Estimates, from a fitted model

For each compound: ML-estimated band gap [eV]; ML-estimated highest optical phonon frequency [cm⁻¹]; ML-estimated characteristic Debye temperature [K]; ML-estimated volume modulus [gigapascals]; ML-estimated formation enthalpy [eV atom⁻¹]
Cs₃Ta₉(OsO₈)₄: 1.52, 910, 340, 140, -2.46
RbLa₄NiO₈: 2.45, 660, 340, 100, -3.12
Na₂Zn₂B₁₂O₂₁ [C2/c]: 4.91, 1500, 510, 57, -2.57
Ag₆AsBrS₅: 1.39, 380, 170, 44, -0.19
BiZnAsO: 0.66, 470, 190, 58, -0.69
K₄Mg(GeSe₃)₂: 2.48, 330, 190, 22, -1.13
PdGe₅Te₇.₂O₀.₈: 0.64, 400, 180, 34, -0.28
Si₀.₈₇Sn₀.₁₃: 0.86, 500, 480, 90, 0.00
Ag₀.₁Cu₁.₇₅Zn₀.₆₆Cd₀.₄₄SnS₄.₁ [I4̄]: 1.39, 350, 280, 68, -0.57
Rb₀.₃Cs₀.₇AsSe₂: 1.83, 280, 130, 14, -0.70
Cs₀.₉Rb₀.₁BaCl₃: 7.60, 200, 170, 21, -2.69
K₂TiTeO₆: 2.87, 800, 570, 130, -2.21
Sr₂.₈₈Ca₀.₁₂ZnRhO₆: 0.96, 640, 370, 120, -2.36
GeO₆SeSrTi: 3.12, 880, 400, 80, -2.34
EuAg₄S₃: 1.39, 260, 180, 58, -0.70
Y₃TaS₇: 1.63, 420, 320, 72, -1.97
KEuSi0.92Sn0.08S4: 1.69, 540, 220, 29, -1.54
Cu0.92Ag0.08C0.98: 1.76, 1400, 380, 90, 0.46
Ba₆Ru₂N₆O: 0.42, 870, 230, 58, -0.94
GePSe: 1.82, 420, 220, 24, -0.27
Y₈Al₂Tl₄Hg₃S₂₀: 2.26, 420, 220, 53, -1.57
Ca₂Sb₂Te₃O₂: 0.99, 510, 200, 39, -1.45
YZnInB4S10: 2.68, 850, 320, 56, -0.86
NaNbAg₂Te₄: 1.28, 250, 120, 13, -0.39